amorphous Ge20Si11Te69 was studied in ML-r2SCAN+D3 (remark: a learned potential made the glass), where its form. energy equals 0.05 eV atom⁻¹.
Within ML-r2SCAN+D3, Ga$_{0.1}$As$_{0.16}$Te$_{0.74}$ glass (remark: a learned potential made the glass) is found to have a form. energy of 0.02 eV atom⁻¹.
amorphous Si82Ti18 oxide was studied in ML-DFT-r2SCAN (remark: a learned potential made the glass), where its form. energy equals -2.94 eV atom⁻¹.
Within ML-DFT-r2SCAN, amorphous Si46Sr43Al11 oxide (remark: a learned potential made the glass) is found to have a form. energy of -3.16 eV atom⁻¹.
Within ML-r2SCAN+D3, Ga$_{0.13}$Ge$_{0.22}$As$_{0.17}$Te$_{0.18}$Se$_{0.3}$ glass (remark: a learned potential made the glass) is found to have a form. energy of -0.15 eV atom⁻¹.
Within ML-DFT-r2SCAN, silicon strontium oxynitride glass (Sr/(Si+Sr) = 0.44, N/(N+O) = 0.34) (remark: a learned potential made the glass) is found to have a form. energy of -2.46 eV atom⁻¹.
Ga$_{0.14}$Sb$_{0.28}$S$_{0.58}$ glass was studied in ML-r2SCAN+D3 (remark: a learned potential made the glass), where its form. energy equals -0.36 eV atom⁻¹.
Within ML-r2SCAN+D3, glassy Ga$_{0.73}$Ge$_{0.27}$ (remark: a learned potential made the glass) is found to have a form. energy of -0.42 eV atom⁻¹.
Si$_{0.12}$Sb$_{0.3}$Se$_{0.26}$S$_{0.32}$ glass was studied in ML-r2SCAN+D3 (remark: a learned potential made the glass), where its form. energy equals -0.32 eV atom⁻¹.
Within ML-r2SCAN+D3, As$_{0.19}$Se$_{0.75}$S$_{0.06}$ glass (remark: a learned potential made the glass) is found to have a form. energy of 0.04 eV atom⁻¹.
Within ML-DFT-r2SCAN, Al$_{0.63}$Mg$_{0.27}$Si$_{0.1}$O$_{1.415}$ glass (remark: a learned potential made the glass) is found to have a form. energy of -3.04 eV atom⁻¹.
Within ML-DFT-r2SCAN, aluminum silicon oxynitride glass (Si/(Al+Si) = 0.34, N/(N+O) = 0.33) (remark: a learned potential made the glass) is found to have a form. energy of -2.37 eV atom⁻¹.
Within ML-DFT-r2SCAN, Si$_{0.67}$Y$_{0.17}$Mg$_{0.16}$O$_{1.755}$ glass (remark: a learned potential made the glass) is found to have a form. energy of -3.07 eV atom⁻¹.
Within ML-r2SCAN+D3, amorphous As25Te47Se28 (remark: a learned potential made the glass) is found to have a form. energy of 0.07 eV atom⁻¹.
Within ML-DFT-r2SCAN, gallium yttrium oxynitride glass (Y/(Ga+Y) = 0.09, N/(N+O) = 0.2) (remark: a learned potential made the glass) is found to have a form. energy of -2.02 eV atom⁻¹.
Within ML-r2SCAN+D3, amorphous Ga30Si23Sb7Te33S7 (remark: a learned potential made the glass) is found to have a form. energy of -0.18 eV atom⁻¹.